These calculated values have been blurred a little, so none is exact

We ran approximate HSE06 on the first-neighbour pair formed by Sn occupying one Hf site and In at a site normally held by Hf in monoclinic HfO2 and found that its binding energy with the Fermi level at mid-gap is 0 eV.

We ran approximate HSE06 on the 1NN complex of P at a site normally held by C with S on the C sublattice in 4H-SiC and found that its transition level above valence band (+3/+2) is 2.34 eV.